a-SiLaON (32.4 at.% Si, 7.1 at.% La, 30.2 at.% O and 30.2 at.% N)
functional: ML-r2SCAN+rVV10
remark: a learned potential made the glass
density: 3.61 g/cm^3

a-Te-As-Se (24 at.% As and 22 at.% Se, balance Te)
functional: ML-r2SCAN+rVV10
remark: a learned potential made the glass
density: 5.24 g/cm^3

amorphous Ge31W25Zn23Ga21 oxide
functional: ML-r2SCAN+rVV10
remark: a learned potential made the glass
density: 5.13 g/cm^3

amorphous Zr52Ni26Ba22
functional: ML-r²SCAN
remark: a learned potential made the glass
density: 5.79 g/cm^3

a-Se-Si-Hf (28 at.% Si and 11 at.% Hf, balance Se)
functional: ML-r2SCAN+rVV10
remark: a learned potential made the glass
density: 4.23 g/cm^3

a-SiON (34.4 at.% Si, 59 at.% O and 6.6 at.% N)
functional: ML-r2SCAN+rVV10
remark: a learned potential made the glass
density: 2.32 g/cm^3

amorphous B32Co31Na29Zr8 oxide
functional: ML-r2SCAN+rVV10
remark: a learned potential made the glass
density: 3.42 g/cm^3

amorphous titanium bismuth zirconium oxide (Ti₀.₈₅Bi₀.₁₁Zr₀.₀₄O₁.₉₄₅)
functional: ML-r2SCAN+rVV10
remark: a learned potential made the glass
density: 4.70 g/cm^3

Hf-Ta amorphous alloy (48 at.% Ta, balance Hf)
functional: ML-r2SCAN+rVV10
remark: a learned potential made the glass
density: 14.43 g/cm^3

amorphous zirconium aluminum oxide (Zr₀.₈Al₀.₂O₁.₉)
functional: ML-r2SCAN+rVV10
remark: a learned potential made the glass
density: 5.15 g/cm^3

a-IGTO (In:Ga:Sn = 70:24:6)
functional: ML-r2SCAN+rVV10
remark: a learned potential made the glass
density: 6.54 g/cm^3

amorphous tantalum zinc tin oxide (Ta₀.₆₄Zn₀.₂₈Sn₀.₀₈O₂.₀₄)
functional: ML-r2SCAN+rVV10
remark: a learned potential made the glass
density: 7.34 g/cm^3

amorphous In58Ag26Al16 oxide
functional: ML-r2SCAN+rVV10
remark: a learned potential made the glass
density: 6.56 g/cm^3

amorphous tin aluminum zinc gallium oxide (Sn₀.₃₆Al₀.₃₂Zn₀.₂₄Ga₀.₀₈O₁.₅₆)
functional: ML-r2SCAN+rVV10
remark: a learned potential made the glass
density: 5.34 g/cm^3

amorphous aluminum germanium calcium oxide (Al₀.₇₄Ge₀.₁₄Ca₀.₁₂O₁.₅₁)
functional: ML-r2SCAN+rVV10
remark: a learned potential made the glass
density: 3.37 g/cm^3

amorphous barium hafnium titanium oxide (Ba₀.₃₉Hf₀.₃₇Ti₀.₂₄O₁.₆₁)
functional: ML-r2SCAN+rVV10
remark: a learned potential made the glass
density: 6.24 g/cm^3

amorphous As40Te37Se23
functional: ML-r2SCAN+rVV10
remark: a learned potential made the glass
density: 5.05 g/cm^3

a-SiSrAlMgON (17.7 at.% Si, 11.3 at.% Sr, 10.4 at.% Al, 5.9 at.% Mg, 27.3 at.% O and 27.3 at.% N)
functional: ML-r2SCAN+rVV10
remark: a learned potential made the glass
density: 3.42 g/cm^3

amorphous germanium boron aluminum niobium oxide (Ge₀.₆₄B₀.₁₅Al₀.₁₂Nb₀.₀₉O₁.₉₁)
functional: ML-r2SCAN+rVV10
remark: a learned potential made the glass
density: 3.43 g/cm^3

a-Te-Ge-Sb (33 at.% Ge and 22 at.% Sb, balance Te)
functional: ML-r2SCAN+rVV10
remark: a learned potential made the glass
density: 5.68 g/cm^3

a-SiCaMgON (23.7 at.% Si, 15.2 at.% Ca, 8.5 at.% Mg, 15.2 at.% O and 37.3 at.% N)
functional: ML-r2SCAN+rVV10
remark: a learned potential made the glass
density: 2.94 g/cm^3

amorphous Sc-doped Al₂O₃ (22 cation % Sc)
functional: ML-r2SCAN+rVV10
remark: a learned potential made the glass
density: 3.29 g/cm^3

a-Ga-Sb-Ge (26 at.% Sb and 14 at.% Ge, balance Ga)
functional: ML-r2SCAN+rVV10
remark: a learned potential made the glass
density: 5.70 g/cm^3

a-As-Ge (43 at.% Ge, balance As)
functional: ML-r2SCAN+rVV10
remark: a learned potential made the glass
density: 5.05 g/cm^3

Co-Hf-Ni amorphous alloy (16 at.% Hf and 12 at.% Ni, balance Co)
functional: ML-r²SCAN
remark: a learned potential made the glass
density: 10.48 g/cm^3

a-SiYON (38.1 at.% Si, 2 at.% Y, 21.6 at.% O and 38.4 at.% N)
functional: ML-r2SCAN+rVV10
remark: a learned potential made the glass
density: 2.99 g/cm^3

Fe-B-Co-Zr amorphous alloy (10 at.% B, 10 at.% Co and 6 at.% Zr, balance Fe)
functional: ML-r²SCAN
remark: a learned potential made the glass
density: 7.55 g/cm^3

a-TiZrON (29.3 at.% Ti, 10.3 at.% Zr, 23 at.% O and 37.5 at.% N)
functional: ML-r2SCAN+rVV10
remark: a learned potential made the glass
density: 4.64 g/cm^3

Ni-W-La amorphous alloy (23 at.% W and 21 at.% La, balance Ni)
functional: ML-r²SCAN
remark: a learned potential made the glass
density: 10.29 g/cm^3

a-Te-Se-Nb (29 at.% Se and 21 at.% Nb, balance Te)
functional: ML-r2SCAN+rVV10
remark: a learned potential made the glass
density: 5.26 g/cm^3

amorphous gallium silicon tin zinc oxide (Ga₀.₅₂Si₀.₂₂Sn₀.₂₁Zn₀.₀₅O₁.₆₉)
functional: ML-r2SCAN+rVV10
remark: a learned potential made the glass
density: 4.85 g/cm^3

amorphous Hf52Te41Ti7 oxide
functional: ML-r2SCAN+rVV10
remark: a learned potential made the glass
density: 7.06 g/cm^3